Estimated by a model fitted to DFT

ML-predicted r²SCAN+rVV10 predicts that TaB2(10-11) on a cubic ZrO2(110) substrate (remark: this method failed a lab check: work of separation) has an interface separation energy of 1.69 J/m2.

ML-predicted r²SCAN+rVV10 gives cubic TaN(100) on a ZnAs(001) substrate (remark: this method failed a lab check: work of separation) an interface separation energy of 1.23 J/m2.

ML-predicted r²SCAN+rVV10 predicts that Nb3Se4(10-10) on an InGaP2(100) [zincblende (110)] substrate (remark: this method failed a lab check: work of separation) has an interface separation energy of 1.07 J/m2.

ML-predicted r²SCAN+rVV10 predicts that TiN(100) on a Na3P(0001) substrate (remark: this method failed a lab check: work of separation) has an interface separation energy of 0.47 J/m2.

ML-predicted r²SCAN+rVV10 gives Pt3Si(10-1) on an InSb(110) substrate (remark: this method failed a lab check: work of separation) an interface separation energy of 1.71 J/m2.

ML-predicted r²SCAN+rVV10 predicts that InGaN2(010) [wurtzite (10-10)] on a ZnSb2O6(101) substrate has an interface separation energy of 1.45 J/m2.

ML-predicted r²SCAN+rVV10 gives YGe(010) on a PtCoO2(01-12) substrate an interface separation energy of 2.69 J/m2.

ML-predicted r²SCAN+rVV10 gives BaAg5(10-10) on an InTe(100) substrate an interface separation energy of 1.24 J/m2.

ML-predicted r²SCAN+rVV10 predicts that P63/mmc Cd(10-11) on Fm-3m NiO(100) (remark: this method failed a lab check: work of separation) has an interface separation energy of 0.77 J/m2.

ML-predicted r²SCAN+rVV10 predicts that Ta2C(01-11) on a TaN(11-20) (P-6m2) substrate has an interface separation energy of 3.59 J/m2.

ML-predicted r²SCAN+rVV10 gives Li2Te(111) on a NaBr(110) substrate an interface separation energy of 0.32 J/m2.

ML-predicted r²SCAN+rVV10 predicts that Im-3m Nb(100) on Fm-3m LaS(100) has an interface separation energy of 1.89 J/m2.

ML-predicted r²SCAN+rVV10 predicts that Pnma SrNbO3(010) on Pnma CaSnO3(010) (remark: this method failed a lab check: work of separation) has an interface separation energy of 3.09 J/m2.

ML-predicted r²SCAN+rVV10 predicts that ThRh3(100) on a Na(110) substrate has an interface separation energy of 1.7 J/m2.

ML-predicted r²SCAN+rVV10 predicts that Ti3InN(100) on a TiB2(10-12) substrate has an interface separation energy of 4.46 J/m2.

ML-predicted r²SCAN+rVV10 gives P63/mmc YCuO2(11-22) on Pnnm OsP2(101) an interface separation energy of 1.62 J/m2.

ML-predicted r²SCAN+rVV10 predicts that β-Co(100) on a Ba2TiO4(001) substrate (remark: this method failed a lab check: work of separation) has an interface separation energy of 0.73 J/m2.

ML-predicted r²SCAN+rVV10 predicts that NiSi3P4(100) on a SrMnO3(100) substrate has an interface separation energy of 1.74 J/m2.

ML-predicted r²SCAN+rVV10 gives TlAsS2(001) on a MgBe2N2(10-11) substrate an interface separation energy of 0.49 J/m2.

ML-predicted r²SCAN+rVV10 predicts that P21/c MoO2(10-1) on Pnnm FeP2(001) (remark: this method failed a lab check: work of separation) has an interface separation energy of 2.32 J/m2.

ML-predicted r²SCAN+rVV10 predicts that P63/mmc TaS2(0001) on Cmcm Ta3N5(110) (remark: this method failed a lab check: work of separation) has an interface separation energy of 0.75 J/m2.

ML-predicted r²SCAN+rVV10 predicts that a Be(0001) coating on Ti-terminated 211 MAX-type Ti2GaC(0001) (remark: this method has passed no lab check, and failed one on pairs that react) has a work of interfacial separation per unit area of 4.38 J/m2.

ML-predicted r²SCAN+rVV10 predicts that P6/mmm LaGa2(0001) on P42/mnm CoGa3(111) has an interface separation energy of 2.58 J/m2.

ML-predicted r²SCAN+rVV10 gives Os(0001) on a Li(111) substrate an interface separation energy of 2.73 J/m2.